# Predictions of a model fitted to DFT (not calculations)

We ran ML-r²SCAN on K2PuP2O8 (#164) and found that its effective hole mass is 8.1 m_e.
When calcium in nickel at 700 K is calculated with ML-r²SCAN, the free energy of grain boundary segregation is -1.60 eV.
When In0.3125Al0.6875As0.6875Sb0.3125/In0.5625Al0.4375As on InP(001) is calculated with ML-HSE06+SOC (remark: this method failed a lab check), the barrier height for electrons going from In0.3125Al0.6875As0.6875Sb0.3125 to In0.5625Al0.4375As is -0.46 eV.
When CdTe0.25S0.75/InAs (substrate: InSb(110)) is calculated with ML-HSE06+SOC (remark: this method failed a lab check), the barrier height for holes going from CdS0.75Te0.25 to InAs is -0.58 eV.